Estimates for ideal, clean interfaces

Crystal & Functional & Remark & Work of separation [J/m²] \\
\hline
Rb$_{2}$Se$_{3}$ (010) with a Cd (0001) overlayer & ML-predicted r2SCAN+rVV10 & this method failed a lab check: work of separation & 0.4 \\
rutile-structured SnO$_{2}$ (101)/Sr (001) interface & ML-predicted r2SCAN+rVV10 & this method failed a lab check: a work of adhesion's change between two substrates & 3 \\
MgGeP$_{2}$ (110) with a PrSF (001) overlayer & ML-predicted r2SCAN+rVV10 & - & 0.7 \\
Li (110) with a Ni$_{2}$In$_{3}$ (01$\bar{1}$1) overlayer & ML-predicted r2SCAN+rVV10 & - & 1.9 \\
Ru-terminated caesium chloride-structured RuSi (111)/Bi (0001) interface & ML-predicted r2SCAN+rVV10 & this method has passed no lab check, and failed one on pairs that react & 1.9 \\
Ir$_{3}$Si$_{4}$ (100) with a Ga (001) overlayer & ML-predicted r2SCAN+rVV10 & - & 2.2 \\
I41md NbAs(001) on Pnma PdSi(101) & ML-predicted r2SCAN+rVV10 & - & 3.9 \\
ZrTe (10$\bar{1}$1) with an YGe$_{3}$ (010) overlayer & ML-predicted r2SCAN+rVV10 & - & 2.4 \\
Zr$_{5}$Ge$_{3}$ (10$\bar{1}$0) with a Na (100) overlayer & ML-predicted r2SCAN+rVV10 & - & 1.1 \\
Mo$_{3}$B$_{2}$ (100) with a Hf$_{5}$Te$_{4}$ (110) overlayer & ML-predicted r2SCAN+rVV10 & - & 2.5 \\
TbTe (100) with a CoB (110) overlayer & ML-predicted r2SCAN+rVV10 & - & 2.1 \\
B-terminated rhenium diboride-structured ReB$_{2}$ (0001)/Al$_{3}$Sc (111) interface & ML-predicted r2SCAN+rVV10 & this method has passed no lab check, and failed one on pairs that react & 2.5 \\
AgScO$_{2}$ (11$\bar{2}$0) with a Cu (111) overlayer & ML-predicted r2SCAN+rVV10 & this method failed a lab check: work of separation & 1.3 \\
Fm-3m Co2MnSi(111) on C2/m Ni3Sn4(100) & ML-predicted r2SCAN+rVV10 & - & 3.7 \\
Cu (111) with a WSi$_{2}$ (001) overlayer & ML-predicted r2SCAN+rVV10 & - & 3.4 \\
TaBO$_{4}$ (110) with a FeSn (0001) overlayer & ML-predicted r2SCAN+rVV10 & this method failed a lab check: work of separation & 2 \\
MgAg (100) with a PdTe (10$\bar{1}$0) overlayer & ML-predicted r2SCAN+rVV10 & - & 1.5 \\
GaAs (100) with a Ni$_{3}$Sn$_{4}$ (100) overlayer & ML-predicted r2SCAN+rVV10 & this method failed a lab check: work of separation & 1.8 \\
tetragonal HfO$_{2}$ (001) with a BaNiF$_{6}$ (10$\bar{1}$0) overlayer & ML-predicted r2SCAN+rVV10 & - & 0.5 \\
Ta$_{2}$N (10$\bar{1}$0) with a V$_{3}$Sn (110) overlayer & ML-predicted r2SCAN+rVV10 & - & 5.3 \\
Sn(100) on N-ended Ti3AlN(001) (antiperovskite structure) & ML-predicted r2SCAN+rVV10 & this method has passed no lab check, and failed one on pairs that react & 2 \\
MoSi$_{2}$ (001) with a W$_{2}$C (111) overlayer & ML-predicted r2SCAN+rVV10 & - & 4.2 \\
Pb$_{3}$O$_{4}$ (100) with a V$_{3}$Sn (110) overlayer & ML-predicted r2SCAN+rVV10 & this method failed a lab check: work of separation & 4.7 \\
ThRh$_{3}$ (100) with a Ta$_{2}$Ni (110) overlayer & ML-predicted r2SCAN+rVV10 & - & 6 \\
R-3c Ti2O3(0001) on Fm-3m LaMg3(111) & ML-predicted r2SCAN+rVV10 & - & 1.9 \\
Fm-3m Pt(100) on I-42d AgAlSe2(103) & ML-predicted r2SCAN+rVV10 & this method failed a lab check: work of separation & 2.3 \\
HfB$_{12}$ (100) with a TaN (10$\bar{1}$0) [P$\bar{6}$2m] overlayer & ML-predicted r2SCAN+rVV10 & - & 4.2 \\
4H SiC (0001)B with a LaB$_{6}$ (111) overlayer & ML-predicted r2SCAN+rVV10 & this method failed a lab check: work of separation & 3.1 \\
MnF$_{2}$ (110) with a PtSe$_{2}$ (0001) overlayer & ML-predicted r2SCAN+rVV10 & this method failed a lab check: work of separation & 0.3 \\
Ce(001) on KCl(110) (rock salt structure) & ML-predicted r2SCAN+rVV10 & this method failed a lab check: a work of adhesion's change between two substrates & 0.5 \\
Pm-3m YZn(100) on Pa-3 PtP2(100) & ML-predicted r2SCAN+rVV10 & this method failed a lab check: work of separation & 3.4 \\
rhombohedral Al$_{2}$O$_{3}$ (0001) with a TiH$_{2}$ (101) overlayer & ML-predicted r2SCAN+rVV10 & this method failed a lab check: work of separation & 0.8 \\